{"formula": "SrZn3Ge", "sg": "No. 107", "xc": "ML-r²SCAN", "spectral reflectance R(λ) at 650 nm [%]": 47.5}